Estimates for ideal, clean interfaces

ScS (100) grown on HfB<sub>12</sub> (111) was studied in surrogate r2SCAN+rVV10, where its separation work equals 3.22 J/m².

Ba<sub>2</sub>In<sub>2</sub>O<sub>5</sub> (100) grown on Ba<sub>2</sub>PdF<sub>6</sub> (100) was studied in surrogate r2SCAN+rVV10, where its separation work equals 1.8 J/m².